Predictions of a model fitted to DFT for materials that may not exist.

Sb(0001) on top of SnO2-terminated BaSnO3(001) by ML-r²SCAN+rVV10 with HSE06 band edges => Schottky barrier height for electrons 0.13 eV
Pt3Sn(111) on top of B2O3(01−11) by ML-r²SCAN+rVV10 with HSE06 band edges => Schottky barrier height for electrons 3.78 eV
Ru(0001) on top of LaScO3(001) by ML-r²SCAN+rVV10 with HSE06 band edges => Schottky barrier height for electrons 2.38 eV
Au(001) on La2SiO5(−101) (X1 oxyorthosilicate structure) by ML-r²SCAN+rVV10 with HSE06 band edges => Schottky barrier height for electrons 3.55 eV
CuAu(101) on LaAlO3(10−14) (rhombohedral perovskite structure) by ML-r²SCAN+rVV10 with HSE06 band edges => Schottky barrier height for electrons 1.84 eV
Cu(111) on NaTaO3(120) (orthorhombic perovskite structure) by ML-r²SCAN+rVV10 with HSE06 band edges => Schottky barrier height for electrons 0.17 eV
Ta(110) on top of ScN(001) by ML-r²SCAN+rVV10 with HSE06 band edges => Schottky barrier height for electrons -0.46 eV
Au(111) on top of Hf-terminated SrHfO3(101) by ML-r²SCAN+rVV10 with HSE06 band edges => Schottky barrier height for electrons 3.32 eV
Fe(110) on top of HfGeO4(001) by ML-r²SCAN+rVV10 with HSE06 band edges => Schottky barrier height for electrons 2.04 eV
Al(111) on Hf-ended SrHfO3(010) (orthorhombic perovskite structure) by ML-r²SCAN+rVV10 with HSE06 band edges => Schottky barrier height for electrons 1.73 eV
Bi(0001) on MgSiN2(100) (β-NaFeO2 structure) by ML-r²SCAN+rVV10 with HSE06 band edges => Schottky barrier height for electrons 3.26 eV
Hf(0001) on BaO-ended BaZrO3(001) (cubic perovskite structure) by ML-r²SCAN+rVV10 with HSE06 band edges => Schottky barrier height for electrons 0.47 eV
Pb(111) on C(001) (diamond structure) by ML-r²SCAN+rVV10 with HSE06 band edges => Schottky barrier height for electrons 4.38 eV
Fe(110) on top of Sr-terminated SrHfO3(101) by ML-r²SCAN+rVV10 with HSE06 band edges => Schottky barrier height for electrons 1.97 eV
Co(0001) on Si2N2O(110) (sinoite structure) by ML-r²SCAN+rVV10 with HSE06 band edges => Schottky barrier height for electrons 4.15 eV
Cr(110) on top of SnO2(101) by ML-r²SCAN+rVV10 with HSE06 band edges => Schottky barrier height for electrons -0.37 eV
Pt(111) on top of layered boron nitride-type BN(0001) by ML-r²SCAN+rVV10 with HSE06 band edges => Schottky barrier height for electrons 4.15 eV
Hf(0001) on top of AlN(11−20) by ML-r²SCAN+rVV10 with HSE06 band edges => Schottky barrier height for electrons 2.35 eV
Ir(111) on YAlO3(100) (orthorhombic perovskite structure) by ML-r²SCAN+rVV10 with HSE06 band edges => Schottky barrier height for electrons 3.83 eV
Tl(0001) on top of Zr-terminated SrZrO3(010) by ML-r²SCAN+rVV10 with HSE06 band edges => Schottky barrier height for electrons 1.75 eV
Li(110) on top of Nb2O5(110) by ML-r²SCAN+rVV10 with HSE06 band edges => Schottky barrier height for electrons 0.26 eV
Sr(111) on top of MgO(001) by ML-r²SCAN+rVV10 with HSE06 band edges => Schottky barrier height for electrons 2.13 eV
Ir(111) on ZnF2(110) (rutile structure) by ML-r²SCAN+rVV10 with HSE06 band edges => Schottky barrier height for electrons 2.04 eV
Na(110) on top of β-gallia-type Ga2O3(100) by ML-r²SCAN+rVV10 with HSE06 band edges => Schottky barrier height for electrons -0.23 eV